Properties predicted by machine learning

Task: estimate the ML-r²SCAN+rVV10 with HSE06 band edges result for a rhombohedral BaTiO3(11-20)/orthorhombic Sb2Se3(101) heterostructure.
Answer: E_v(BaTiO3) - E_v(Sb2Se3) -1.82 eV

Task: estimate the ML-r²SCAN+rVV10 with HSE06 band edges result for a zircon-type YVO4(110)/rhombohedral Al2O3(0001) heterostructure, fit 2.
Answer: E_v(YVO4) - E_v(Al2O3) -1.23 eV

Q: What does ML-r²SCAN+rVV10 with HSE06 band edges give for a tetragonal MgF2(100)/trigonal La2O2S(0001) heterostructure?
A: The E_v(MgF2) - E_v(La2O2S) is -4.45 eV.

Task: estimate the ML-r²SCAN+rVV10 with HSE06 band edges result for a tetragonal AgLaOS(001)/antifluorite Na2Te(110) heterostructure.
Answer: E_v(AgLaOS) - E_v(Na2Te) 0.40 eV